Surrogate-model predictions

| Crystal | Method | Remark | Work of separation [J/m²] |
|---|---|---|---|
| R-3 CaSnO3(10-14) on Pm-3m SrTiO3(110) | ML-predicted r2SCAN+rVV10 | - | 1.83 |
| AlTi₄N₃(0001)/tetragonal HfO₂(100) | ML-predicted r2SCAN+rVV10 | this method failed a lab check: work of separation | 2.55 |
| NaInSe₂(10-14)/Li₂AgSb(110) | ML-predicted r2SCAN+rVV10 | - | 0.62 |
| P-3m1 Ni2In3(01-11) on P4/mcc NbTe4(100) | ML-predicted r2SCAN+rVV10 | - | 0.94 |
| Mo₃Si(110)/Ge(110) | ML-predicted r2SCAN+rVV10 | this method failed a lab check: work of separation | 3.92 |
| CuAl₂(110)/LiZn(110) | ML-predicted r2SCAN+rVV10 | - | 2.08 |
| ZrB₂(0001)/CuBS₂(110) | ML-predicted r2SCAN+rVV10 | this method failed a lab check: work of separation | 2.73 |
| P63/mmc PtSb(10-10) on Fm-3m La(111) | ML-predicted r2SCAN+rVV10 | - | 2.55 |
| Pm-3m SrHg(100) on Fm-3m Co2MnSi(211) | ML-predicted r2SCAN+rVV10 | - | 2.37 |
| YPt₃(110)/ThCl₄(101) | ML-predicted r2SCAN+rVV10 | this method failed a lab check: work of separation | 1.1 |
| V₃B₄(001)/hexagonal Si₃N₄(10-10) | ML-predicted r2SCAN+rVV10 | this method failed a lab check: work of separation | 3.54 |
| Tc(0001)/Ge₂As₂Te₅(0001) | ML-predicted r2SCAN+rVV10 | this method failed a lab check: work of separation | 1.86 |